Machine-learning estimates, not calculations

Calculations on the Si–Ag complex (Si(O)–Ag(Hf)) in o-hafnium oxide (#29) with estimated HSE06 yield a pairing energy (positive = bound) for Ag(Hf)′ + Si(O)^{••••••} → (Ag(Hf)–Si(O))^{•••••} of 3.81 eV.
With ML-predicted HSE06, we obtain for the vacancy–Ru complex (V(Si)–Ru(Si)) in 3C-silicon carbide (#216) (remark: shallow levels aren't counted) a (+/2+) double donor level above the valence band of 0.05 eV.
With surrogate HSE06, we obtain for the N–Ta complex (N(i)–Ta(Ga)) in β-gallium oxide (remark: shallow levels aren't counted) a (0/+) donor level above the valence band of 3.88 eV.
Calculations on Cr migration by the interstitial mechanism in ZrO2 (P42/nmc) (tetragonal, charge +2) with ML-r2SCAN yield a migration barrier of 2.29 eV.
With ML-predicted HSE06, we obtain for the F–Y complex (F(i)–Y(Ga)) in gallium nitride a pairing energy (positive = bound) for Y(Ga)^{×} + F(i)^{×} → (Y(Ga)–F(i))^{×} of 0.71 eV.